# Neural-network predictions for real and hypothetical materials (not first-principles results)

Calculations on amorphous Si86Al10Y4 oxide with ML-r2SCAN with HSE06's shift (remark: a learned potential made the glass; this method failed a lab check) yield a predicted Tauc gap of 6.97 eV.
Calculations on NbRb₂OCl₅ (space group I4mm) with ML-r2SCAN+rVV10 yield a bulk modulus of 18.6 GPa.
Calculations on Sn on In's site in InGa3As4 (space group P-43m) (in the growth that favours it most) with ML-r2SCAN+rVV10 with HSE06 band edges (remark: further charges may be stable) yield a formation energy with Fermi level in mid gap of -0.08 eV.
Calculations on La0.5Bi0.5ScO3/BaSnO3 on SrTiO3(001) with an ML model of a dielectric-dependent hybrid + spin-orbit coupling (remark: this method failed a lab check) yield an electron barrier from the first layer into the second of -1.73 eV.
Calculations on the ZnCdTe (Zn fraction 0.0625)/HgCdTe (Hg fraction 0.5) heterojunction (substrate: CdTe(001)) with ML-HSE06 + spin-orbit coupling (remark: this method failed a lab check) yield an electron barrier from the first layer into the second of -0.61 eV.
With ML-r2SCAN with HSE06 band edges, we obtain for the interface between Zr₃Au and AlGaSb₂(001) (remark: this method failed a lab check) an electron barrier of 0.38 eV.
With ML-r2SCAN meta-GGA, we obtain for glassy YAlHfON (17.1 at.% Y, 12.5 at.% Al, 12.1 at.% Hf, 37.9 at.% O and 20.4 at.% N) (remark: a learned potential made the glass) a static dielectric constant of 17.9.
With ML-r2SCAN meta-GGA, we obtain for Sr4PdPt3 (space group P4/mmm) a bulk modulus of 58 GPa.
With ML-HSE06 + spin-orbit coupling, we obtain for the InGaAs (In fraction 0.5)/In₀.₁₈₇₅Al₀.₈₁₂₅As₀.₈₇₅P₀.₁₂₅ heterojunction (substrate: In₀.₆₈₇₅Ga₀.₃₁₂₅P(001)) (remark: this method failed a lab check) an electron barrier from the first layer into the second of 0.62 eV.
With ML-HSE06 + spin-orbit coupling, we obtain for the AlAsSb (Sb fraction 0.1875)/AlGaAs (Al fraction 0.25) heterojunction (substrate: GaAs(110)) (remark: this method failed a lab check) a hole barrier from the first layer into the second of -0.03 eV.
With ML-HSE06 + spin-orbit coupling, we obtain for the SiGe (Ge fraction 0.90625)/GaP heterojunction (substrate: GaAs₀.₈₇₅P₀.₁₂₅(001)) (remark: this method failed a lab check) an electron barrier from the first layer into the second of -0.07 eV.
Calculations on Ru₃Zr/a-SiO₂ with ML-r2SCAN meta-GGA (remark: a learned potential made the glass) yield a unrelaxed work of separation of 1.69 J/m².
Calculations on glassy Ge–Se (22 at.% Ge and 78 at.% Se) with ML-r2SCAN+D3 (remark: a learned potential made the glass) yield a predicted gap without tail states of 1.77 eV.
Calculations on P3̄m1 Ba₃MgNb₂O₉(112̄0)/P6₃/mmc MoSe₂(0001), coincidence cell 2 with ML-r2SCAN+rVV10 with HSE06 band edges yield a valence offset (film less substrate) of -1.86 eV.
Calculations on Ir(111) bonded to Si₂N₂O(110) with ML-r2SCAN+rVV10 (remark: this method failed a lab check) yield a work of separation of 2.00 J/m².
Calculations on a neutral vacancy on the In sublattice (V_In) in SnInSe (space group R3̄m) (In-rich chemical potentials) with ML-r2SCAN+rVV10 yield a defect formation energy of 1.55 eV.
With ML-r2SCAN meta-GGA, we obtain for Ru₁₃IrNi₄Ti₁₆ (space group P6̄2c) a plasma frequency of 2.72 eV.
Calculations on PdCr₄ZrF₁₈ (space group Pm) with ML-r2SCAN+rVV10 yield a hole mass of 12.2 m_e.
With ML-r2SCAN meta-GGA, we obtain for NaGeSbTe₃ (space group P3m1) a bulk modulus of 31.9 GPa.
Calculations on the (011) surface of NbTa2C2 (space group Immm) with ML-GGA-PBEsol yield a work function of 3.87 eV.
With ML-r2SCAN meta-GGA, we obtain for Al₃Mo/a-ZrO₂ (remark: a learned potential made the glass; this method failed a lab check) an effective work function of 3.68 eV.
Calculations on glassy lanthanum silicon oxide (Si/(La+Si) = 0.22) with ML-r2SCAN with HSE06's shift (remark: a learned potential made the glass; this method failed a lab check) yield a predicted Tauc gap of 5.36 eV.
With ML-r2SCAN+rVV10, we obtain for glassy GeON (37.7 at.% Ge, 36.1 at.% O and 26.2 at.% N) (remark: a learned potential made the glass) a formation energy of -1.04 eV/atom.
Calculations on a film of R3̄m PdCoO₂(011̄5) on R3̄c Al₂O₃(011̄2) with ML-r2SCAN+rVV10 (remark: this method failed a lab check) yield a work of separation of 1.61 J/m².